Estimates for ideal, clean interfaces

{"compound": "orthorhombic PtSi(100) on face-centered cubic Rh(111)", "method": "estimated r2SCAN+rVV10", "work of separation per unit area [J m⁻²]": 4.07}
{"compound": "CdF2(111) covered by In(101)", "method": "estimated r2SCAN+rVV10", "remark": "this method failed a lab check: a work of adhesion's change between two substrates", "interface separation energy [J m⁻²]": 0.57}
{"compound": "tetragonal ZrS(001) on CrSi2-type TaGe2(10-11)", "method": "estimated r2SCAN+rVV10", "work of separation per unit area [J m⁻²]": 1.23}
{"compound": "cubic LuMg(111) on cubic ThN(111)", "method": "estimated r2SCAN+rVV10", "work of separation per unit area [J m⁻²]": 2.11}
{"compound": "Fm-3m Co2FeAl(100) on Fm-3m SrO(100)", "method": "estimated r2SCAN+rVV10", "remark": "this method failed a lab check: work of separation", "work of separation per unit area [J m⁻²]": 0.71}
{"compound": "R-3c Zr3O(10-11) on Fd-3m Si(100)", "method": "estimated r2SCAN+rVV10", "remark": "this method failed a lab check: work of separation", "work of separation per unit area [J m⁻²]": 3.51}
{"compound": "tetragonal SnO2(101) on rhombohedral RbDyO2(0001)", "method": "estimated r2SCAN+rVV10", "work of separation per unit area [J m⁻²]": 0.61}
{"compound": "tetragonal HfSiS(001) on monoclinic CoGe(001)", "method": "estimated r2SCAN+rVV10", "work of separation per unit area [J m⁻²]": 1.65}